These calculated values have been blurred a little, so none is exact

| compound | space group | case | functional | remark | result |
|---|---|---|---|---|---|
| HfZrO4 | Pc | Mg–Si defect pair (Mg_Hf–Si_Hf), ordered alloy phase | approximate hybrid DFT (HSE06) | - | Eb for EF at midgap (positive = bound) 0.61 eV |
| InGaZnO4 | P2/m | Hf on In's site next to Mg on Zn's site, an ordered alloy | approximate hybrid DFT (HSE06) | - | Eb for neutral defects (positive = bound) 0.34 eV |
| monoclinic Ga2O3 | - | Al–Ca defect pair (Al_Ga–Ca_Ga) | approximate hybrid DFT (HSE06) | - | Eb for neutral defects (positive = bound) 0.44 eV |
| CaF2 | Fm-3m | Na–O defect pair (Na_Ca–O_F) | approximate hybrid DFT (HSE06) | the host may rearrange around Na_Ca–O_F(+1); the host may rearrange around O_F(+1) | Eb for (Na_Ca–O_F) (q = +1) from Na_Ca (q = 0) + O_F (q = +1) (positive = bound) 1.13 eV |
| monoclinic HfO2 | - | Ca–F defect pair (Ca_Hf–F_O) | approximate hybrid DFT (HSE06) | the host may rearrange around Ca_Hf(0) | Eb for neutral defects (positive = bound) 4.88 eV |
| 4H-SiC | - | Cl–vacancy defect pair (Cl_C–V_C) | approximate hybrid DFT (HSE06) | Cl_C–v_C(+4) may not be converged | Eb for (Cl_C–V_C) (q = +4) from Cl_C (q = +3) + V_C (q = +1) (positive = bound) -0.54 eV |
| monoclinic ZrO2 | P2_1/c | C–Nb defect pair (C_O–Nb_Zr) | approximate hybrid DFT (HSE06) | C_O–Nb_Zr(+7) may not be converged; C_O(+6) may not be converged | Eb for (C_O–Nb_Zr) (q = +7) from C_O (q = +6) + Nb_Zr (q = +1) (positive = bound) -0.6 eV |
| c-BN | - | C–vacancy defect pair (C_N–V_B) | approximate hybrid DFT (HSE06) | C_N–v_B can rearrange into a lower defect | Eb for neutral defects (positive = bound) 1.9 eV |
| zircon-type ZrSiO4 | - | P–vacancy defect pair (P_Si–V_Zr) | approximate hybrid DFT (HSE06) | P_Si–v_Zr can rearrange into a lower defect; v_Zr(-4) may not be converged | Eb for (P_Si–V_Zr) (q = -3) from P_Si (q = +1) + V_Zr (q = -4) (positive = bound) 1.36 eV |
| bixbyite In2O3 | Ia-3 | N–Sn defect pair (N_O–Sn_In) | approximate hybrid DFT (HSE06) | - | Eb for neutral defects (positive = bound) 1.8 eV |
| β-Si3N4 | - | B–C defect pair (B_Si–C_N) | approximate hybrid DFT (HSE06) | - | Eb for (B_Si–C_N) (q = -2) from B_Si (q = -1) + C_N (q = -1) (positive = bound) -0.45 eV |
| hafnon (HfSiO4) | - | P–Ti defect pair (P_Si–Ti_Hf) | approximate hybrid DFT (HSE06) | - | Eb for (P_Si–Ti_Hf) (q = +1) from P_Si (q = +1) + Ti_Hf (q = 0) (positive = bound) 0.49 eV |
| tetragonal SrTiO3 | I4/mcm | La–Mg defect pair (La_Sr–Mg_Ti) | approximate hybrid DFT (HSE06) | sensitive to the host's soft mode; the perfect host can distort, which the reference lacks; the host may rearrange around Mg_Ti(0) | Eb for neutral defects (positive = bound) 2.14 eV |
| diamond cubic Si | Fd-3m | S–Se defect pair (S_Si–Se_Si) | approximate hybrid DFT (HSE06) | - | Eb for (S_Si–Se_Si) (q = 0) from S_Si (q = 0) + Se_Si (q = 0) (positive = bound) 1.62 eV |
| anatase (TiO2) | - | F–vacancy defect pair (F_O–V_Ti) | approximate hybrid DFT (HSE06) | - | Eb for (F_O–V_Ti) (q = -3) from F_O (q = +1) + V_Ti (q = -4) (positive = bound) 0.78 eV |
| hexagonal La2O3 | P-3m1 | Hf on La's site next to Hf on La's site | approximate hybrid DFT (HSE06) | - | Eb for (Hf_La–Hf_La) (q = +2) from Hf_La (q = +1) + Hf_La (q = +1) (positive = bound) -0.08 eV |